All results below come from a machine-learned surrogate that estimates what the named method would give; none is a calculation or measurement. Some random noise has been added.

What does ML-estimated r2SCAN give for the segregation energy (best interface site versus semiconductor bulk, negative values favour pile-up) of substitutional Sb on the Si site at the HfH2/Si(001) interface (remark: an idealized interface)? about -0.64 eV.
The entry for the nearest-neighbour pair of the N interstitial and the Au_i defect in β-Ga2O3 records the ML-estimated HSE06 binding energy (drop in energy from two distant neutral defects to one neutral pair) as about 0.72 eV.
In the ML-estimated HSE06 description of the first-neighbour pair formed by Sc at an interstitial site and interstitial C in SiGe, the pairing energy (isolated neutral defects minus neutral pair, positive if bound) is about 2.12 eV.
The attachment energy (one extra neutral interstitial joining a neutral cluster, positive if bound) obtained with ML-estimated HSE06 for an extra N atom between lattice sites added to a monovacancy with two Bi substituted in its first shell in silicon is 2.7 eV.
Method: ML-estimated HSE06; property: interstitial-to-cluster binding energy; structure: the defect in germanium made by adding the C interstitial to the vacancy-dopant cluster InV (remark: all defects neutral); value: 4.2 eV.
According to ML-estimated HSE06, the pair binding energy (neutral charge states, negative if unbound) for ZnS (F-43m) containing an interstitial Cr atom and C at an interstitial site as nearest neighbours equals 4.5 eV.
When the Cu(111)/Mo2N(001) (anti-anatase structure) junction incorporating 0.35 ML of Al (remark: not checked against measurements) is treated with ML-estimated r2SCAN, the interfacial work of separation is 2.6 J/m².
Entry for Br at a site normally held by Se adjacent to one Al atom adsorbed on the sheet in monolayer MoSe2: ML-estimated HSE06 pair binding energy (neutral charge states, negative if unbound) = 2.7 eV.
The predicted interface segregation energy (lowest-energy interface site minus semiconductor bulk site) for PtSn on Si(110) with the Nb interstitial at the interface (remark: an idealized interface), using ML-estimated r2SCAN, is -1.7 eV.
Checked the ML-estimated HSE06 neutral-pair binding energy for Zn occupying one W site immediately neighbouring the Sb-on-Se substitution in bulk 2H-WSe2 and got 0.6 eV.
In the case of the Ni-on-Ti substitution and the P_O substitutional defect side by side in tetragonal SrTiO3, the binding energy (neutral pair relative to its separate neutral parts, positive if bound) from ML-estimated HSE06 is 1.94 eV.
